Approximate values: calculated results with some random noise added.

If approximate HSE06 is used for N on Si's site next to interstitial O in diamond cubic Si (Fd-3m), the resulting binding energy (positive means attraction) for neutral defects is about 1.6 eV.
Within approximate HSE06, the binding energy (positive means attraction) for neutral defects for the Al-Si pair (AlLa–SiLa) in hexagonal lanthanum oxide (No. 164) comes to -0.7 eV.
In this work, the binding energy (positive means attraction) for neutral defects for Cd on Ga's site next to O on P's site in zinc-blende GaP (F-43m) at the approximate HSE06 level is about 2.70 eV.
We report the approximate HSE06 binding energy (positive means attraction) for neutral defects for the P-Sb pair (PSi–SbSi) in zinc-blende SiGe (chemically ordered alloy) (remark: P_Si(+1) can rearrange into a lower defect) as -0.14 eV.
Using approximate HSE06, we find that the binding energy (positive means attraction) for neutral defects for the Br-vacancy pair (BrTe–VCd) in sphalerite-type cadmium telluride is 1.8 eV.
Approximate HSE06 binding energy (positive means attraction) for neutral defects for the F-vacancy pair (FO–VTi) in anatase titanium dioxide (remark: the host may rearrange around F_O–v_Ti(0); the host may rearrange around v_Ti(0)): 2.24 eV.
Approximate HSE06 | the Hf-Hf pair (HfSi–HfSi) in α-quartz silica (No. 154) | binding energy (positive means attraction) for neutral defects | about 0.0 eV
The value we adopt for the approximate HSE06 binding energy (positive means attraction) for neutral defects of Nb on W's site next to P on Se's site in 2H-WSe2 (P63/mmc) is about 0.17 eV.
Based on approximate HSE06, the binding energy (positive means attraction) for neutral defects for Ca on Ga's site next to Si on Ga's site in beta-Ga2O3 (C2/m) is estimated at 4.32 eV.
At the approximate HSE06 level, the binding energy (positive means attraction) for neutral defects for the Si-Si pair (SiHf–SiHf) in tetragonal hafnium silicate (HfSiO₄) (No. 141) is 1.11 eV.
Question: For the Al-vacancy pair (AlMg–VO) in rock-salt magnesium oxide, what is the binding energy (positive means attraction) for neutral defects in approximate HSE06? Answer: about 0.05 eV.
As for the N-F pair (N_{Ge}–Fᵢ) in diamond-cubic germanium (No. 227), the binding energy (positive means attraction) for neutral defects with approximate HSE06 comes out at 1.48 eV.
The approximate HSE06 value of the binding energy (positive means attraction) for neutral defects for the Al-Sn pair (AlZn–SnZn) in zincite (zinc oxide) is 0.0 eV.
Applied to the Na-H pair (Na_{Cd}–Hᵢ) in zinc-blende cadmium telluride (No. 216), approximate HSE06 gives the binding energy (positive means attraction) for neutral defects as about 1.47 eV.
The approximate HSE06 binding energy (positive means attraction) for neutral defects for the Ca-Cu pair (Ca_{Hf}–Cuᵢ) in baddeleyite-type hafnium oxide (remark: the host may rearrange around Ca_Hf(0)) is 6.6 eV.
The approximate HSE06 data give the binding energy (positive means attraction) for neutral defects for the Se-H pair (Se_{S}–Hᵢ) in 2H-molybdenum disulfide (No. 194) as -0.1 eV.
